Neural-network predictions for possibly hypothetical materials (not first-principles results)

- cubic CoGeSi (space group F-43m, cubic), vacancy-mediated cobalt self-diffusion, path: the easiest: ML-r2SCAN on a learned potential's paths migration barrier 2.2 eV
- Fm-3m Li2S(111) on P-3m1 CaMg2N2(0001): ML-r2SCAN+rVV10 with HSE06 band edges valence offset (film less substrate) -1.8 eV
- non-crystalline Sb<sub>49</sub>Te<sub>42</sub>Ge<sub>9</sub>: ML-r2SCAN with HSE06's shift (remark: a learned potential made the glass; this method failed a lab check) predicted Tauc gap 0.4 eV
- cubic NbAl<sub>3</sub>O (space group Pm-3m, cubic): ML-DFT (r2SCAN) plasma frequency 4.7 eV
- Pnma GeS(100) on R-3m Sb2Te3(0001): ML-r2SCAN+rVV10 with HSE06 band edges valence offset (film less substrate) -0.3 eV
- monolayer WSSe (S side down) on Pd(111): ML-r2SCAN+rVV10 unrelaxed work of separation 1.3 J/m²
- cubic CdMn<sub>2</sub>CaSe<sub>4</sub> (space group I2<sub>1</sub>3, cubic): ML-r2SCAN+rVV10 bulk modulus 47 GPa
- Pd2Ga on AlGaN2(10-10): ML-r2SCAN with HSE06 band edges (remark: this method failed a lab check) electron barrier 2.2 eV
- Sr3GeO (space group Pm-3m), O migration by the vacancy mechanism, charge: -2, path: the easiest: ML-r2SCAN on a learned potential's paths migration barrier 3.7 eV
- Al alloyed with As (T = 700 K): ML-DFT (r2SCAN) free energy of segregation to grain boundaries -0.5 eV
- orthorhombic BiSb<sub>2</sub>As (space group Pmn2<sub>1</sub>, orthorhombic): ML-r2SCAN+rVV10 energy of formation 0.0 eV/atom
- AgBe6Au11O24 (space group Cm): ML-r2SCAN+rVV10 mean electron mass 4 m_e